Surrogate-model predictions

{"formula": "Au (001) bonded to B-ended TiB2 (0001)", "xc": "ML-r2SCAN+rVV10", "remark": "this method has passed no lab check, and failed one on pairs that react", "work of separation [J/m²]": 2.94}
{"formula": "Al(001) on YTaO4(010) (M′-fergusonite structure)", "xc": "ML-r2SCAN+rVV10", "remark": "this method failed a lab check: a work of adhesion's change between two substrates", "work of separation [J/m²]": 0.67}
{"formula": "film of fcc Pt (111) on α-BiNbO4 (010)", "xc": "ML-r2SCAN+rVV10", "remark": "this method failed a lab check: work of separation", "work of separation [J/m²]": 0.79}
{"formula": "film of monoclinic Nb2Se (001) on tetragonal TiSb2 (101)", "xc": "ML-r2SCAN+rVV10", "work of separation [J/m²]": 1.17}
{"formula": "R-3c GaF3(10-14) on I222 Ag2BaSnSe4(001)", "xc": "ML-r2SCAN+rVV10", "work of separation [J/m²]": 0.96}
{"formula": "film of orthorhombic Y4C5 (010) on hexagonal Co (10-11)", "xc": "ML-r2SCAN+rVV10", "work of separation [J/m²]": 3.27}
{"formula": "film of hexagonal Re (0001) on cubic InP (110)", "xc": "ML-r2SCAN+rVV10", "remark": "this method failed a lab check: work of separation", "work of separation [J/m²]": 2.67}
{"formula": "film of cubic Ti2C (100) on tetragonal Ba2PbO4 (001)", "xc": "ML-r2SCAN+rVV10", "remark": "this method failed a lab check: work of separation", "work of separation [J/m²]": 3.83}
{"formula": "film of hexagonal Cr2AlC (10-10) on rhombohedral BaTiO3 (11-20)", "xc": "ML-r2SCAN+rVV10", "remark": "this method failed a lab check: work of separation", "work of separation [J/m²]": 1.12}
{"formula": "Al3Sc (111) bonded to BaO-ended BaZrO3 (001)", "xc": "ML-r2SCAN+rVV10", "remark": "this method failed a lab check: a work of adhesion's change between two substrates", "work of separation [J/m²]": 0.84}
{"formula": "film of cubic LaRu2 (100) on tetragonal Cu2ZnSnSe4 (100)", "xc": "ML-r2SCAN+rVV10", "remark": "this method failed a lab check: work of separation", "work of separation [J/m²]": 2.6}
{"formula": "film of hexagonal TiB2 (10-12) on orthorhombic NiSi (111)", "xc": "ML-r2SCAN+rVV10", "work of separation [J/m²]": 4.21}
{"formula": "film of rhombohedral RbErO2 (10-14) on half-Heusler LiZnN (110)", "xc": "ML-r2SCAN+rVV10", "work of separation [J/m²]": 1.13}
{"formula": "film of tetragonal Zr3Te (101) on hexagonal Zr (0001)", "xc": "ML-r2SCAN+rVV10", "work of separation [J/m²]": 2.96}
{"formula": "film of tetragonal WSi2 (001) on cubic BaMoO3 (100)", "xc": "ML-r2SCAN+rVV10", "work of separation [J/m²]": 2.23}
{"formula": "film of tetragonal ZrS (001) on tetragonal CrO2 (100)", "xc": "ML-r2SCAN+rVV10", "work of separation [J/m²]": 1.85}
{"formula": "film of L21 Co2FeAl (110) on B2 PrMg (100)", "xc": "ML-r2SCAN+rVV10", "work of separation [J/m²]": 2.93}
{"formula": "film of cubic NaF (100) on tetragonal LiOH (001)", "xc": "ML-r2SCAN+rVV10", "work of separation [J/m²]": 0.37}
{"formula": "film of cubic Cu3Au (100) on rhombohedral MoS2 (0001)", "xc": "ML-r2SCAN+rVV10", "remark": "this method failed a lab check: work of separation", "work of separation [J/m²]": 1.39}
{"formula": "film of cubic TiN (100) on rhombohedral MoB2 (10-11)", "xc": "ML-r2SCAN+rVV10", "work of separation [J/m²]": 2.8}
{"formula": "Fm-3m Al(111) on R-3m RbTmO2(10-14)", "xc": "ML-r2SCAN+rVV10", "remark": "this method failed a lab check: work of separation", "work of separation [J/m²]": 1}
{"formula": "film of cubic YZn (100) on cubic SrZrO3 (110)", "xc": "ML-r2SCAN+rVV10", "remark": "this method failed a lab check: work of separation", "work of separation [J/m²]": 2.12}
{"formula": "film of cubic MgAu (110) on orthorhombic BaCu2Se2 (100)", "xc": "ML-r2SCAN+rVV10", "remark": "this method failed a lab check: work of separation", "work of separation [J/m²]": 1.52}
{"formula": "film of cubic AlAs (111)A on antifluorite Be2C (111)", "xc": "ML-r2SCAN+rVV10", "work of separation [J/m²]": 0.72}